WRbSbO6(110) surface in No. 91, from the bulk band edges by ML-r2SCAN -> E_vac − E_CBM 4.16 eV
SrBiO2Br in Cmcm, (130) surface, from the bulk band edges by ML-HSE06 -> E_vac − E_CBM 1.50 eV
Pb3(PO4)2 (lead phosphate) in No. 166, (01-111) surface, from the bulk band edges by ML-HSE06 -> E_vac − E_CBM 2.01 eV
Sn2MgO5(311) surface in No. 63, from the bulk band edges by ML-r²SCAN+U -> E_vac − E_CBM 4.53 eV